Approximate values from a learned model for materials that may not exist (not simulated directly):

Calculations on MgNb2O4 in Pm with ML-DFT (r2SCAN) yield an average phonon frequency ⟨ω⟩ of 390 1/cm. With ML-DFT (r2SCAN), we obtain for Mn2Pd15W4 in P-31m an average phonon frequency ⟨ω⟩ of 145 1/cm.